Estimated by a model fitted to DFT

monoclinic HfO2 in P21/c, Na on Hf's site next to interstitial Co | estimated DFT-HSE06 (remark: shallow levels aren't counted) | trap level E$_t$ − E$_v$ (2-/1-) 3.66 eV